# ML estimates for possibly hypothetical materials

Task: estimate the ML-r2SCAN result for Nb4GaCuRh4 in Pmmm.
Answer: shear modulus G 79 GPa

Task: estimate the ML-r²SCAN+rVV10 with HSE06 band edges result for Ru (0001) on a Ba₂SnO₄ (001) substrate (remark: this method failed a lab check).
Answer: n-type SBH 1.13 eV

Q: What does ML-r²SCAN+rVV10 give for a KLaO₂ (10-14)/ZnO₂H₂ (010) junction (remark: this method failed a lab check)?
A: The work of separation (WoS) is 1.14 J/m^2.

Task: estimate the ML-HSE06+SOC result for the junction between GaAsP (P fraction 0.75) and In₀.₃₁₂₅Al₀.₅₆₂₅Ga₀.₁₂₅P (substrate: Ge(110)) (remark: this method failed a lab check).
Answer: valence band offset (GaAs₀.₂₅P₀.₇₅ relative to In₀.₃₁₂₅Al₀.₅₆₂₅Ga₀.₁₂₅P) 0.51 eV

Task: estimate the ML-r2SCAN result for AlAu₂Ca₃ in P4/mmm.
Answer: estimated energy band gap 0.00 eV

Task: estimate the ML-r2SCAN result for the CuMgGe(102) surface in P4/nmm.
Answer: work function 4.19 eV

Task: estimate the ML-r²SCAN with hybrid band edges result for amorphous Zr0.9Be0.1O1.9 on Ge (remark: a learned potential made the glass; this method failed a lab check).
Answer: ΔE_c (barrier for electrons) 2.19 eV

Q: What does ML-r2SCAN give for Sc₇Y₃Sb₄ in C2/m?
A: The formation energy from the elements is -0.77 eV/atom.

Q: What does ML-HSE06+SOC give for the junction between InAlAs (In fraction 0.3125) and In₀.₈₇₅Al₀.₁₂₅As₀.₄₃₇₅P₀.₅₆₂₅ (substrate: InP(001)) (remark: this method failed a lab check)?
A: The valence band offset (In₀.₃₁₂₅Al₀.₆₈₇₅As relative to In₀.₈₇₅Al₀.₁₂₅As₀.₄₃₇₅P₀.₅₆₂₅) is -0.02 eV.

Q: What does ML-r²SCAN+rVV10 give for C₁₅H₁₉VO₄ in P-1?
A: The hole mass is 16.2 mₑ.

Task: estimate the ML-r2SCAN result for InSn₃Ni₁₂ in P4/mmm.
Answer: estimated energy band gap 0.00 eV

Task: estimate the ML-r2SCAN result for UK₂O₄ in I4/mmm (remark: without LO-TO splitting).
Answer: maximum zone-center phonon frequency (no LO-TO splitting) 695 1/cm

Q: What does ML-r2SCAN give for SiO₂ with an Au₃Ni metal gate (remark: a learned potential made the glass; this method failed a lab check)?
A: The EWF is 4.77 eV.

Q: What does ML-r2SCAN give for ZrO₂ with a crystalline MoW metal gate (remark: a learned potential made the glass; this method failed a lab check)?
A: The EWF is 3.98 eV.

Task: estimate the ML-r2SCAN result for a pair of Bi_Ga and Ga_Bi antisite defects in BiGaMgSr₄ in Pnma (charge: 0).
Answer: swap energy ΔE_swap for two nearby atoms 0.46 eV

Task: estimate the ML-r2SCAN result for FeCrZnSi₃B₃ in I-42d.
Answer: bulk modulus 187 GPa